Compound & Space group & System & Theory & VBM depth below vacuum [eV] \\
\hline
W2Se9 & P-1 & (221) surface, from the bulk band edges & ML-HSE & 5.37 \\
K2ZnP2(110) surface & Cmcm & from the bulk band edges & ML-HSE & 2.30 \\
Al4HfO8(20-1) surface & C2/m & from the bulk band edges & ML-HSE & 10.13 \\
LiAuSeS3(10-1) surface & P21/m & from the bulk band edges & ML-r²SCAN & 5.77 \\
ordered AlAs0.8P0.2(211) surface & Pnnm & from the bulk band edges & ML-r2SCAN+rVV10 & 5.62 \\
Ca3Ti2O7(211) surface & I4/mmm & from the bulk band edges & ML-r²SCAN & 5.63 \\
C9H14N2O2S2 & P-1 & (111) surface, from the bulk band edges & ML-HSE & 5.94 \\
Tl7H6BrNaO3S2(001) surface & P212121 & from the bulk band edges & ML-r2SCAN+rVV10 & 4.84 \\
SnS3(001) surface & P21/m & from the bulk band edges & ML-r2SCAN+rVV10 & 5.09 \\
SrC2(311) surface & C2/c & from the bulk band edges & ML-HSE & 5.80 \\
SnB5O7F3(001) surface & Cmc21 & from the bulk band edges & ML-HSE & 8.38 \\
Nb3TeI7(10-17) surface & R3m & from the bulk band edges & ML-HSE & 5.51 \\